Surrogate-model predictions

{"formula": "β-Si3N4", "case": "Sc_Si-Cr_i complex", "xc": "ML-HSE06", "binding energy when E_F lies at mid-gap [eV]": 1.08}